## hexagonal ordered Cs$_{2}$K$_{0.75}$Rb$_{0.25}$LuBi$_{2}$ (P6$_{3}$mc)
ML-r2SCAN+rVV10 results
hole effective mass m$_{h}$*: 1.6 mₑ

## cubic ThTa$_{4}$Zn$_{8}$O$_{20}$ (F-43m)
ML-r2SCAN+rVV10 results
hole effective mass m$_{h}$*: 3.1 mₑ

## monoclinic KLi$_{3}$U$_{2}$Ag$_{3}$O$_{9}$ (P2$_{1}$/m)
ML-r²SCAN results
hole effective mass m$_{h}$*: 8 mₑ

## monoclinic Li$_{2}$Ni$_{3}$SiO$_{6}$ (C2/m)
ML-r²SCAN results
hole effective mass m$_{h}$*: 2.8 mₑ